aluminum yttrium silicon oxide glass (Y/(Al+Y+Si) = 0.28, Si/(Al+Y+Si) = 0.27) by ML-r2SCAN (remark: a learned potential made the glass) => formation energy -3.28 eV/atom
amorphous Si37Sr36Mg27 oxide by ML-r2SCAN (remark: a learned potential made the glass) => formation energy -3.10 eV/atom
melt-quenched amorphous SiSrMgON (30.7 at.% Si, 3.8 at.% Sr, 3.4 at.% Mg, 49.1 at.% O and 13 at.% N) by ML-r2SCAN (remark: a learned potential made the glass) => formation energy -2.51 eV/atom
melt-quenched amorphous S-As-Ge (20 at.% As and 4 at.% Ge, balance S) by ML-r2SCAN+D3 (remark: a learned potential made the glass) => formation energy -0.03 eV/atom
melt-quenched amorphous Ga-Ge-As-Te (32 at.% Ge, 21 at.% As and 2 at.% Te, balance Ga) by ML-r2SCAN+D3 (remark: a learned potential made the glass) => formation energy -0.28 eV/atom
melt-quenched amorphous Se-Sb (26 at.% Sb, balance Se) by ML-r2SCAN+D3 (remark: a learned potential made the glass) => formation energy -0.06 eV/atom
melt-quenched amorphous yttrium silicon magnesium oxide (Y0.69Si0.16Mg0.15O1.505) by ML-r2SCAN (remark: a learned potential made the glass) => formation energy -3.47 eV/atom
melt-quenched amorphous aluminum strontium germanium oxide (Al0.64Sr0.21Ge0.15O1.47) by ML-r2SCAN (remark: a learned potential made the glass) => formation energy -3.01 eV/atom
melt-quenched amorphous Ge-Se-As (35 at.% Se and 19 at.% As, balance Ge) by ML-r2SCAN+D3 (remark: a learned potential made the glass) => formation energy -0.03 eV/atom
melt-quenched amorphous SiYSrON (29.7 at.% Si, 6.8 at.% Y, 1.1 at.% Sr, 46.2 at.% O and 16.2 at.% N) by ML-r2SCAN (remark: a learned potential made the glass) => formation energy -2.53 eV/atom
melt-quenched amorphous SiYTiON (28.9 at.% Si, 6.7 at.% Y, 1.9 at.% Ti, 44.4 at.% O and 18.1 at.% N) by ML-r2SCAN (remark: a learned potential made the glass) => formation energy -2.47 eV/atom
melt-quenched amorphous Ge-Se-As-Si (29 at.% Se, 27 at.% As and 11 at.% Si, balance Ge) by ML-r2SCAN+D3 (remark: a learned potential made the glass) => formation energy -0.04 eV/atom
melt-quenched amorphous Te-Si-Ge (31 at.% Si and 17 at.% Ge, balance Te) by ML-r2SCAN+D3 (remark: a learned potential made the glass) => formation energy 0.05 eV/atom
amorphous Mg47Si34La13Sc6 oxide by ML-r2SCAN (remark: a learned potential made the glass) => formation energy -3.11 eV/atom
melt-quenched amorphous Se-Ge-As (18 at.% Ge and 9 at.% As, balance Se) by ML-r2SCAN+D3 (remark: a learned potential made the glass) => formation energy -0.09 eV/atom
melt-quenched amorphous Se-Ge-Sb (36 at.% Ge and 16 at.% Sb, balance Se) by ML-r2SCAN+D3 (remark: a learned potential made the glass) => formation energy -0.10 eV/atom
amorphous Si68Al18Ta14 oxynitride with 20% N by ML-r2SCAN (remark: a learned potential made the glass) => formation energy -2.49 eV/atom
melt-quenched amorphous Ti-doped SiO2 (22 cation % Ti) by ML-r2SCAN (remark: a learned potential made the glass) => formation energy -2.94 eV/atom
melt-quenched amorphous SiMgON (28.9 at.% Si, 8.1 at.% Mg, 57.3 at.% O and 5.7 at.% N) by ML-r2SCAN (remark: a learned potential made the glass) => formation energy -2.71 eV/atom
amorphous Mg52As40Ti8 oxynitride with 9% N by ML-r2SCAN (remark: a learned potential made the glass) => formation energy -2.42 eV/atom
melt-quenched amorphous Se-Sb-S (24 at.% Sb and 7 at.% S, balance Se) by ML-r2SCAN+D3 (remark: a learned potential made the glass) => formation energy -0.04 eV/atom
melt-quenched amorphous lanthanum yttrium silicon oxide (La0.47Y0.31Si0.22O1.61) by ML-r2SCAN (remark: a learned potential made the glass) => formation energy -3.47 eV/atom
amorphous As26Sb11Te63 by ML-r2SCAN+D3 (remark: a learned potential made the glass) => formation energy 0.09 eV/atom
melt-quenched amorphous YSiTaON (18.8 at.% Y, 18 at.% Si, 2.3 at.% Ta, 42.6 at.% O and 18.3 at.% N) by ML-r2SCAN (remark: a learned potential made the glass) => formation energy -2.75 eV/atom
amorphous Ge29Se44Si27 by ML-r2SCAN+D3 (remark: a learned potential made the glass) => formation energy -0.15 eV/atom
melt-quenched amorphous Si-Y-Sr-O (cation ratio Si:Y:Sr = 85:11:4) by ML-r2SCAN (remark: a learned potential made the glass) => formation energy -3.02 eV/atom
melt-quenched amorphous YSiScON (19.6 at.% Y, 17.2 at.% Si, 4.1 at.% Sc, 37.2 at.% O and 21.9 at.% N) by ML-r2SCAN (remark: a learned potential made the glass) => formation energy -2.69 eV/atom
melt-quenched amorphous Te-Sb-Si (25 at.% Sb and 22 at.% Si, balance Te) by ML-r2SCAN+D3 (remark: a learned potential made the glass) => formation energy 0.04 eV/atom
amorphous Al41Si42Y17 oxide by ML-r2SCAN (remark: a learned potential made the glass) => formation energy -3.15 eV/atom
melt-quenched amorphous SiSrON (29.7 at.% Si, 6.5 at.% Sr, 59.3 at.% O and 4.5 at.% N) by ML-r2SCAN (remark: a learned potential made the glass) => formation energy -2.83 eV/atom
amorphous Si53Ta24Al23 oxide by ML-r2SCAN (remark: a learned potential made the glass) => formation energy -2.95 eV/atom
amorphous Sb18Ge8As7Se67 by ML-r2SCAN+D3 (remark: a learned potential made the glass) => formation energy -0.12 eV/atom